Estimated by a model fitted to DFT

With ML-estimated HSE06, we obtain for the As vacancy as a nearest neighbour of P occupying one Al site in zinc-blende AlAs (remark: shallow levels aren't counted) a thermodynamic +1/0 level above the valence band of 1.39 eV.
With ML-HSE06, we obtain for a vacancy of Ga next to interstitial Fe in zinc-blende GaP (remark: shallow levels aren't counted) a ε(+1/0) − E_V of 0.08 eV.